# Surrogate-model predictions for real and hypothetical materials

Q: What does ML-r2SCAN+rVV10 with HSE06 band edges give for Nb(110) deposited on La-terminated La<sub>2</sub>SiO<sub>5</sub>(010) (X1 oxyorthosilicate structure)?
A: The electron barrier is 1.73 eV.

Q: What does ML-r²SCAN give for a-Sn-Zn-W-O (cation ratio Sn:Zn:W = 78:12:10) (remark: a learned potential made the glass)?
A: The static dielectric constant is 14.9.

Q: What does ML-HSE give for a F vacancy in monoclinic Cs<sub>2</sub>Zn<sub>3</sub>F<sub>8</sub> in C2/m (remark: further charges may be stable)?
A: The transition level above valence band (0/-1) is 5.48 eV.

Q: What does ML-HSE06+SOC give for the interface of Si<sub>0.75</sub>Ge<sub>0.125</sub>Sn<sub>0.125</sub> with SiGe (Ge fraction 0.6875), coherently strained to (001)-oriented Si (remark: this method failed a lab check)?
A: The hole barrier from the first layer into the second is -0.11 eV.

Q: What does ML-r2SCAN+rVV10 give for orthorhombic Sr<sub>3</sub>ZrSe<sub>5</sub> in Fmmm?
A: The hole mass is 0.64 m_e.

Task: estimate the ML-r2SCAN and r2SCAN+rVV10 result for tetragonal Ca<sub>2</sub>SnGeP<sub>4</sub> in I-4.
Answer: static dielectric constant 14.8

Task: estimate the ML-r2SCAN on a learned potential's paths result for migration of the strontium interstitial in triclinic SrCaY4O8 in P-1 (ion charge: 2, path: the easiest).
Answer: migration barrier 1.14 eV

Q: What does ML-r2SCAN with HSE06 band edges give for Mo<sub>2</sub>N/AlGaN<sub>2</sub>(000-1) (remark: this method failed a lab check)?
A: The electron barrier is 2.35 eV.

Q: What does ML-r2SCAN+rVV10 with HSE06 band edges give for I41/amd Sn(100) on P-3m1 BaMg2Bi2(0001) (remark: this method failed a lab check)?
A: The electron barrier is 0.65 eV.

Task: estimate the ML-r²SCAN result for hexagonal SmAuPb in P6<sub>3</sub>/mmc.
Answer: plasma frequency 2.90 eV

Q: What does ML-r²SCAN give for LaMgZn6 in Amm2?
A: The estimated band gap is 0.00 eV.

Q: What does ML-r2SCAN with HSE06 band edges give for VP/H-terminated diamond(111) (remark: this method failed a lab check)?
A: The electron barrier is 4.84 eV.

Q: What does ML-r2SCAN+rVV10 give for the (001) face of tetragonal CaO<sub>2</sub> in I4/mmm?
A: The ionization potential is 5.64 eV.

Q: What does ML-HSE give for triclinic CdV<sub>2</sub>O<sub>2</sub>F<sub>8</sub> in P-1?
A: The electronic permittivity is 2.45.

Task: estimate the ML-HSE result for trigonal Ta<sub>3</sub>TeBr<sub>7</sub> in P3m1.
Answer: estimated band gap 1.46 eV

Task: estimate the ML-r²SCAN result for ZrTiBa2 in Amm2.
Answer: plasma frequency 1.74 eV

Q: What does ML-r²SCAN give for NiZn/AlGaN<sub>2</sub>(10-10)?
A: The interface energy is 1.82 J/m².

Task: estimate the ML-HSE06+SOC result for the interface of InAlP (In fraction 0.8125) with SiGe (Ge fraction 0.5), coherently strained to (001)-oriented GaAs (remark: this method failed a lab check).
Answer: electron barrier from the first layer into the second -0.29 eV

Q: What does ML-r²SCAN give for (Rb,Mo)O<sub>x</sub>-inserted amorphous SiO<sub>2</sub>/HfO<sub>2</sub> (inserted cations: 75% Rb, 25% Mo) (remark: a learned potential made the glass; this method failed a lab check; the HfO2 is largely crystalline)?
A: The threshold shift is -1.651 V.

Task: estimate the ML-GGA-PBEsol result for Th3Bi2B6C in Pmm2.
Answer: formation energy -0.52 eV/atom

Q: What does ML-HSE give for Li on the Cd site in tetragonal HgCd<sub>3</sub>Te<sub>4</sub> in P-4m2 (remark: further charges may be stable)?
A: The transition level above valence band (0/-1) is 0.03 eV.

Q: What does ML-r²SCAN give for amorphous hafnium boron tantalum oxide (Hf<sub>0.46</sub>B<sub>0.35</sub>Ta<sub>0.19</sub>O<sub>1.92</sub>) (remark: a learned potential made the glass)?
A: The static dielectric constant is 13.0.

Task: estimate the ML-r²SCAN result for the (01-12) surface of Sr4HfO6 in R-3c (from the bulk band edges).
Answer: ionization potential 3.02 eV

Q: What does ML-r2SCAN+rVV10 with HSE06 band edges give for Fm-3m TiN(100) on Fd-3m Si(111) (remark: this method failed a lab check)?
A: The electron barrier is 0.74 eV.

Q: What does ML-HSEsol give for trigonal CaP<sub>2</sub>O<sub>6</sub> in P-31m?
A: The estimated band gap is 7.72 eV.

Q: What does ML-r²SCAN give for a neutral Si vacancy in triclinic TiCu<sub>3</sub>Si<sub>3</sub> in P-1 (under silicon-rich conditions)?
A: The formation energy is 0.61 eV.

Task: estimate the ML-r2SCAN with HSE06 band edges result for Si on the vanadium site in trigonal BaAg<sub>2</sub>MgV<sub>2</sub>O<sub>8</sub> in P-3 (remark: further charges may be stable).
Answer: transition level above valence band (0/-1) 1.11 eV

Q: What does ML-r2SCAN with HSE06 band edges give for Cl on the S site in tetragonal Sn<sub>2</sub>GeS<sub>3</sub> in P4<sub>2</sub>/m (growth conditions giving the lowest defect formation energy) (remark: further charges may be stable)?
A: The formation energy with Fermi level in mid gap is 0.56 eV.

Q: What does ML-r2SCAN+rVV10 give for the (001) face of orthorhombic Na<sub>7</sub>LiSb<sub>8</sub>S<sub>24</sub> in Pnma (from the bulk band edges)?
A: The ionization potential is 5.97 eV.

Q: What does ML-r2SCAN+rVV10 give for Al(001) deposited on TiSi-terminated Ti<sub>5</sub>Si<sub>3</sub>(10−11) (Mn5Si3 structure) (remark: this method failed a lab check)?
A: The work of separation is 2.72 J/m².

Task: estimate the ML model of the study of a defect (r2SCAN, against HSE06's band edges) result for Na in an interstitial position in orthorhombic MgB<sub>7</sub> in Imma (remark: further charges may be stable).
Answer: defect's formation energy in mid-gap, under the growth that favours it 1.88 eV

Q: What does ML-r2SCAN with HSE06's shift give for a-Se-Sb-Ge (36 at.% Sb and 6 at.% Ge, balance Se) (remark: a learned potential made the glass; this method failed a lab check)?
A: The estimated Tauc gap is 1.33 eV.